Formula & Space group & Functional & Result \\
\hline
monoclinic Cd₈Be₈O₁₅S & C2 & ML-HSE06 hybrid DFT & electronic part of the relative permittivity (εel) 3.92 \\
tetragonal MgPNS₂ & P4₂/mcm & ML-r2SCAN meta-GGA & r2SCAN electronic dielectric constant 4.02 \\
orthorhombic Bi₃BO₆ & Cmc2₁ & ML-HSE06 hybrid DFT & electronic part of the relative permittivity (εel) 5.32 \\
tetragonal CaMnO₃ & P4/mcc & ML-HSE06 hybrid DFT & electronic part of the relative permittivity (εel) 6.96 \\
tetragonal In₃GaTe₄ & I4̄2m & ML-r2SCAN meta-GGA & electronic part of the relative permittivity (εel) 14.0 \\
Cd2SeS & Pna21 & ML-r2SCAN meta-GGA & electronic part of the relative permittivity (εel) 5.92 \\
Cs5CuGaSb3 & R3m & ML-r2SCAN meta-GGA & electronic part of the relative permittivity (εel) 6.41 \\
triclinic LiMg₃B₇O₁₄ & P1̄ & ML-HSE06, on the structure from r2SCAN & ε∞ (HSE06) 2.55 \\
monoclinic Cs₂CdGeSe₄ & C2/c & ML-HSE06 hybrid DFT & electronic part of the relative permittivity (εel) 4.52 \\
orthorhombic Na₃B₆O₁₀Cl & P2₁2₁2₁ & ML-r2SCAN meta-GGA & electronic part of the relative permittivity (εel) 2.38 \\
BaCu2GeSeS3 & P1 & ML-HSE06 hybrid DFT & electronic part of the relative permittivity (εel) 5.62 \\
orthorhombic Al₃Si₄Ge₂SbP₆ & P222₁ & ML-r2SCAN meta-GGA & r2SCAN electronic dielectric constant 10.5 \\
orthorhombic LiBeB₃O₆ & Pna2₁ & ML-r2SCAN meta-GGA & electronic part of the relative permittivity (εel) 2.45 \\
triclinic NiSnF₆ & P1̄ & ML-r2SCAN+U and HSE06 & electronic part of the relative permittivity (εel) 2.25 \\
TiCl4 & P21/c & ML-r2SCAN meta-GGA & r2SCAN electronic dielectric constant 2.84 \\
tetragonal LaAgTiO₄ & P4/nmm & ML-HSE06, on the structure from r2SCAN & electronic part of the relative permittivity (εel) 4.81 \\
triclinic In₂V₂O₇ & P1̄ & ML-HSE06 hybrid DFT & electronic part of the relative permittivity (εel) 5.09 \\
tetragonal CaAgAlF₆ & P4₂nm & ML-r2SCAN meta-GGA & electronic part of the relative permittivity (εel) 2.17 \\
orthorhombic TlHgAsO₃ & Cmce & ML-r2SCAN and r2SCAN+rVV10 & electronic part of the relative permittivity (εel) 4.92 \\
AgCuVO4 & Imma & ML-r2SCAN and HSE06 & electronic part of the relative permittivity (εel) 5.00 \\
orthorhombic Ba₂BeTe₅ & Pnma & ML-HSE06 hybrid DFT & electronic part of the relative permittivity (εel) 8.6 \\
Al2SiSe & I-42d & ML-r2SCAN meta-GGA & electronic part of the relative permittivity (εel) 8.9 \\
C22H25NO5S & P1 & ML-r2SCAN meta-GGA & r2SCAN electronic dielectric constant 2.68 \\
monoclinic NaNO & P2₁/c & ML-r2SCAN meta-GGA & r2SCAN electronic dielectric constant 2.46 \\
monoclinic ZnY₃InGa₄ZrO₁₅ & P2₁ & ML-r2SCAN meta-GGA & electronic part of the relative permittivity (εel) 4.07 \\
SrAg2Se2 & P-3m1 & ML-r2SCAN meta-GGA & r2SCAN electronic dielectric constant 7.04 \\
triclinic Ga₁₆Se₃S₂₁ & P1̄ & ML-r2SCAN and r2SCAN+rVV10 & electronic part of the relative permittivity (εel) 5.55 \\
cubic Cs₂NaAmF₆ & Fm3̄m & ML-HSE06 hybrid DFT & electronic part of the relative permittivity (εel) 2.21 \\
orthorhombic Ca₂V₂O₇ & Ima2 & ML-r2SCAN meta-GGA & r2SCAN electronic dielectric constant 5.31 \\
RbSrCa2Ti2H17 & P-1 & ML-HSE06 hybrid DFT & electronic part of the relative permittivity (εel) 3.73 \\
orthorhombic LaMgGaTe₄ & I222 & ML-r2SCAN meta-GGA & r2SCAN electronic dielectric constant 8.9 \\
rhombohedral SmNiO₃ & R3̄ & ML-HSE06 hybrid DFT & electronic part of the relative permittivity (εel) 8.0 \\